Surrogate-model predictions

Calculations on Cu₃TaS₄ (110) with a Rb₂Se (110) overlayer with ML-predicted r²SCAN+rVV10 yield a work of separation of 1.2 J/m².

Calculations on Pbcn FeAl3Si2(100) on P6/mmm AlB2(10-12) with ML-predicted r²SCAN+rVV10 yield a work of separation of 2.31 J/m².

With ML-predicted r²SCAN+rVV10, we obtain for W₂B (101) with a HfSi₂ (021) overlayer a work of separation of 4.12 J/m².

With ML-predicted r²SCAN+rVV10, we obtain for ZnTe (111)B with a RbSmS₂ (0001) overlayer a work of separation of 0.48 J/m².

Calculations on Pm-3m LaAlO3(110) on Pca21 CoAsS(010) with ML-predicted r²SCAN+rVV10 yield a work of separation of 0.89 J/m².

Calculations on Ge (111) with a NiSb (0001) overlayer with ML-predicted r²SCAN+rVV10 (remark: this method failed a lab check: work of separation) yield a work of separation of 2.97 J/m².

With ML-predicted r²SCAN+rVV10, we obtain for Fm-3m NbC(100) on P63/mmc Tl(0001) a work of separation of 0.95 J/m².

Calculations on Fm-3m ScB12(110) on Fm-3m HfO2(110) with ML-predicted r²SCAN+rVV10 (remark: this method failed a lab check: work of separation) yield a work of separation of 2.88 J/m².

With ML-predicted r²SCAN+rVV10, we obtain for GaP (110) with a ZrS (001) overlayer (remark: this method failed a lab check: work of separation) a work of separation of 0.41 J/m².

Calculations on Fm-3m HfN(100) on I4/mmm ZrAl3(001) with ML-predicted r²SCAN+rVV10 yield a work of separation of 2.23 J/m².

With ML-predicted r²SCAN+rVV10, we obtain for CdCl₂ (0001) with a Pd₃Sn (111) overlayer (remark: this method failed a lab check: work of separation) a work of separation of 0.41 J/m².

Calculations on TiRe (110) with an Os (10-10) overlayer with ML-predicted r²SCAN+rVV10 yield a work of separation of 6.28 J/m².

With ML-predicted r²SCAN+rVV10, we obtain for AgYTe₂ (001) with a ScS (100) overlayer (remark: this method failed a lab check: work of separation) a work of separation of 0.55 J/m².

With ML-predicted r²SCAN+rVV10, we obtain for Pnma PtSi(011) on P63/mmc Ti3SiC2(0001) a work of separation of 4.09 J/m².

With ML-predicted r²SCAN+rVV10, we obtain for Pnma PtSi(100) on Pnma GeS(100) (remark: this method failed a lab check: work of separation) a work of separation of 1.12 J/m².

With ML-predicted r²SCAN+rVV10, we obtain for InBO₃ (10-14) with a NdS (100) overlayer (remark: this method failed a lab check: work of separation) a work of separation of 1.59 J/m².